SbPS2 (Pm) was studied in ML-r²SCAN+rVV10 (remark: without LO-TO splitting), where its top zone-centre optical mode equals 523 cm⁻¹.
Within ML-r²SCAN+rVV10 with HSE06 band edges, rhombohedral BiAlO3 (11-20) contacted by cubic Rh (100) (remark: this method failed a lab check) is found to have an n-type Schottky barrier height of 1.43 eV.
Within ML-HSE06 + SOC, Ga0.5625In0.4375As/Si0.78125Ge0.09375Sn0.125, strained to Al0.6875Ga0.3125As (001) (remark: this method failed a lab check) is found to have a conduction band lineup (Si0.78125Ge0.09375Sn0.125 measured from In0.4375Ga0.5625As) of 0.08 eV.
amorphous Al61Mg24Ti8Sb7 oxide was studied in ML-DFT (r2SCAN) (remark: a learned potential made the glass), where its estimated gap with tail states equals 3.33 eV.
Within an ML model of the study of a defect (r²SCAN, against HSE06's band edges), O on P's site in Mg2SnGeP4 (I-4) (remark: further charges may be stable) is found to have a mid-gap defect formation energy in the most favourable chemical-potential limit of 2.57 eV.
Li2C6H2O4·2H2O (C2/m) was studied in ML-DFT (r2SCAN), where its bulk modulus equals 33.2 GPa.
Within ML-r²SCAN+rVV10, tetragonal CaMoO4 (001) on hexagonal BeO (10-10) (remark: this method failed a lab check) is found to have an ideal work of separation of 0.88 J/m2.
Within ML-DFT (r2SCAN), Sn2Sc12As3CO4 (P-3m1) is found to have a bulk modulus of 110 GPa.